Estimated by a model fitted to DFT

Crystal & Functional & Remark & Interfacial work of separation [J m⁻²] \\
\hline
Cmcm V2B3(010) on P-62m TaN(10-10) & estimated r2SCAN+rVV10 & - & 5.3 \\
Fm-3m Ac(100) on I4/mmm TiH2(112) & estimated r2SCAN+rVV10 & - & 1.6 \\
cubic HfW$_2$(100) on an orthorhombic IrSi(011) substrate & estimated r2SCAN+rVV10 & - & 4.8 \\
cubic CoAl(100) on a tetragonal Bi$_2$O$_2$Se(112) substrate & estimated r2SCAN+rVV10 & this method failed a lab check: work of separation & 2.9 \\
Os(0001) on Al-ended Ti2AlC(0001) (211 MAX structure) & estimated r2SCAN+rVV10 & this method has passed no lab check, and failed one on pairs that react & 4.5 \\
P6/mmm TaB2(10-12) on Fm-3m Pt(111) & estimated r2SCAN+rVV10 & - & 4.7 \\
orthorhombic BaPd(010) on a hexagonal Sr(10-10) substrate & estimated r2SCAN+rVV10 & - & 0.7 \\
hexagonal TaB$_2$(10-12) on a CsCl-type NdZn(110) substrate & estimated r2SCAN+rVV10 & - & 3.2 \\